Surrogate-model predictions for materials that may not exist (not first-principles results).

When monolayer WSi2N4 on Td-MoTe2 is calculated with ML-r2SCAN+rVV10 with HSE06 band edges (remark: this method failed a lab check), the n-SBH is 1.68 eV.

When the HfTe₂–monolayer ZrS₃ interface is calculated with ML-r2SCAN+rVV10 with HSE06 band edges (remark: this method failed a lab check), the n-SBH is 0.27 eV.

When monolayer InSe on VS2 is calculated with ML-r2SCAN+rVV10 with HSE06 band edges (remark: this method failed a lab check), the n-SBH is 1.40 eV.

When the Sb(0001)–monolayer WSi₂N₄ interface is calculated with ML-r2SCAN+rVV10 with HSE06 band edges (remark: this method failed a lab check), the n-SBH is 1.22 eV.

We ran ML-r2SCAN+rVV10 with HSE06 band edges on the Cu(110)–monolayer Bi₂Se₃ interface (remark: this method failed a lab check) and found that its n-SBH is -0.81 eV.

When the Ga(010)–monolayer SnS interface is calculated with ML-r2SCAN+rVV10 with HSE06 band edges (remark: this method failed a lab check), the n-SBH is 0.89 eV.

We ran ML-r2SCAN+rVV10 with HSE06 band edges on the In(001)–monolayer ZrS₂ interface (remark: this method failed a lab check) and found that its n-SBH is 0.31 eV.

When the AuAl₂(111)–monolayer SnO interface is calculated with ML-r2SCAN+rVV10 with HSE06 band edges (remark: this method failed a lab check), the n-SBH is 1.62 eV.

When the Cd(0001)–monolayer α-In₂Se₃ (octahedral In down) interface is calculated with ML-r2SCAN+rVV10 with HSE06 band edges (remark: this method failed a lab check), the n-SBH is -0.57 eV.

When monolayer MoSSe (Se side down) on Nb(110) is calculated with ML-r2SCAN+rVV10 with HSE06 band edges (remark: this method failed a lab check), the n-SBH is 0.88 eV.

We ran ML-r2SCAN+rVV10 with HSE06 band edges on the Pd(100)–monolayer MoTe₂ interface (remark: this method failed a lab check) and found that its n-SBH is 0.86 eV.

When the NbN(100)–monolayer WSSe (Se side down) interface is calculated with ML-r2SCAN+rVV10 with HSE06 band edges (remark: this method failed a lab check), the n-SBH is 0.35 eV.

When the Ca₂N–monolayer WSi₂N₄ interface is calculated with ML-r2SCAN+rVV10 with HSE06 band edges (remark: this method failed a lab check), the n-SBH is 0.20 eV.

We ran ML-r2SCAN+rVV10 with HSE06 band edges on the VTe₂–monolayer PdS₂ interface (remark: this method failed a lab check) and found that its n-SBH is 0.89 eV.

When the ZrC(100)–monolayer PbI₂ interface is calculated with ML-r2SCAN+rVV10 with HSE06 band edges (remark: this method failed a lab check), the n-SBH is -0.33 eV.

We ran ML-r2SCAN+rVV10 with HSE06 band edges on the NiTe₂–monolayer SnS interface (remark: this method failed a lab check) and found that its n-SBH is 1.24 eV.

When the Mo(111)–monolayer Bi₂Te₃ interface is calculated with ML-r2SCAN+rVV10 with HSE06 band edges (remark: this method failed a lab check), the n-SBH is -0.73 eV.

We ran ML-r2SCAN+rVV10 with HSE06 band edges on monolayer HfS2 on Ir(100) (remark: this method failed a lab check) and found that its n-SBH is 0.67 eV.

When the ZrSiSe–monolayer MoSe₂ interface is calculated with ML-r2SCAN+rVV10 with HSE06 band edges (remark: this method failed a lab check), the n-SBH is 1.19 eV.

When the NiSi₂(110)–monolayer SnSe₂ interface is calculated with ML-r2SCAN+rVV10 with HSE06 band edges (remark: this method failed a lab check), the n-SBH is 0.12 eV.

We ran ML-r2SCAN+rVV10 with HSE06 band edges on monolayer WSSe (S side down) on Ta(111) (remark: this method failed a lab check) and found that its n-SBH is 0.69 eV.

We ran ML-r2SCAN+rVV10 with HSE06 band edges on the VTe₂–monolayer SnS interface (remark: this method failed a lab check) and found that its n-SBH is 1.61 eV.

We ran ML-r2SCAN+rVV10 with HSE06 band edges on the Ni(111)–monolayer GaTe interface (remark: this method failed a lab check) and found that its n-SBH is 0.70 eV.

When the Os(0001)–monolayer SnSe interface is calculated with ML-r2SCAN+rVV10 with HSE06 band edges (remark: this method failed a lab check), the n-SBH is 0.72 eV.

We ran ML-r2SCAN+rVV10 with HSE06 band edges on the Pt₃Sn(111)–monolayer PdS₂ interface (remark: this method failed a lab check) and found that its n-SBH is 0.66 eV.

We ran ML-r2SCAN+rVV10 with HSE06 band edges on the PtTe–monolayer ZrNCl interface (remark: this method failed a lab check) and found that its n-SBH is 0.29 eV.

We ran ML-r2SCAN+rVV10 with HSE06 band edges on the PdBi₂–monolayer MoS₂ interface (remark: this method failed a lab check) and found that its n-SBH is 0.24 eV.

We ran ML-r2SCAN+rVV10 with HSE06 band edges on the ZrTe₂–monolayer h-BN interface (remark: this method failed a lab check) and found that its n-SBH is 3.85 eV.

We ran ML-r2SCAN+rVV10 with HSE06 band edges on monolayer HfS2 on Pb(111) (remark: this method failed a lab check) and found that its n-SBH is 0.25 eV.

We ran ML-r2SCAN+rVV10 with HSE06 band edges on monolayer SnS on Td-MoTe2 (remark: this method failed a lab check) and found that its n-SBH is 1.62 eV.

When the Ga(010)–monolayer SnSe₂ interface is calculated with ML-r2SCAN+rVV10 with HSE06 band edges (remark: this method failed a lab check), the n-SBH is 0.37 eV.

We ran ML-r2SCAN+rVV10 with HSE06 band edges on the Bi(0001)–monolayer WS₂ interface (remark: this method failed a lab check) and found that its n-SBH is 0.31 eV.